Properties predicted by machine learning (not simulated directly).

C7H5CuN6S (#14), N-site vacancy by ML-DD-RSH-CAM (remark: further charges may be stable) => (+/0) thermodynamic transition level above the valence band edge 1.31 eV
Ag6W3O8(SO3)4 (#15), S-site vacancy by ML-r2SCAN with HSE06 band edges (remark: further charges may be stable) => (+/0) thermodynamic transition level above the valence band edge 0.56 eV
orthorhombic iron disilicide, H in an interstitial position by ML-r2SCAN with HSE06 band edges (remark: further charges may be stable) => (+/0) thermodynamic transition level above the valence band edge 1.33 eV
PrClF2 (#166), B replacing Cl by ML-r2SCAN+rVV10 with HSE06 band edges (remark: further charges may be stable; 4f levels left out) => (+/0) thermodynamic transition level above the valence band edge 3.66 eV
lead(II) oxide (#57), Co replacing Pb by ML-DFT-HSE06 (remark: further charges may be stable) => (+/0) thermodynamic transition level above the valence band edge 1.31 eV
LiBH4·H2O (P21/c), Zr on B's site by ML-DFT-HSE06 (remark: further charges may be stable) => (+/0) thermodynamic transition level above the valence band edge 5.22 eV
ordered Mg0.25Cd0.75Te (#215), Te-on-Cd antisite by ML-r2SCAN+rVV10 with HSE06 band edges (remark: further charges may be stable) => (+/0) thermodynamic transition level above the valence band edge 0.59 eV
chromium disilicide (#180), As replacing Si by ML-r2SCAN with HSE06 band edges (remark: further charges may be stable) => (+/0) thermodynamic transition level above the valence band edge 1.01 eV